Rough figures, taken from calculations and perturbed at random

According to approximate HSE06, the nearest-neighbour pair of Li on the Ga sublattice and the Ti_Ga substitutional defect in β-Ga2O3 has a binding energy (Fermi level at mid-gap) of 1.26 eV. According to approximate HSE06, the nearest-neighbour pair of Y occupying one Al site and the Cl-on-O substitution in α-Al2O3 (space group R-3c) has a binding energy of the pair in charge state +1 of 0.53 eV. According to approximate HSE06, the 1NN complex of an extra O atom between lattice sites with Ge substituting for Si in 4H-SiC (space group P63mc) has a binding energy (positive if they attract) (Ge_Si(0) + O_i(-2) → Ge_Si–O_i(-2)) of -0.3 eV. According to approximate HSE06, the nearest-neighbour pair of Bi occupying one Si site and P substituting for Si in diamond cubic Si (space group Fd-3m) has a stabilization energy of the pair in Bi_Si(+1) + P_Si(+1) → Bi_Si–P_Si(+2) of -0.5 eV. According to approximate HSE06, an oxygen atom at an interstitial site beside interstitial hydrogen in alpha-quartz SiO2 has a binding energy associated with H_i(+1) + O_i(0) → H_i–O_i(+1) of 0.41 eV. According to approximate HSE06, the nearest-neighbour configuration of Zr substituting for Hf and the Lu-on-Hf substitution in monoclinic HfO2 has a pair binding energy at total charge -1 of -0.08 eV.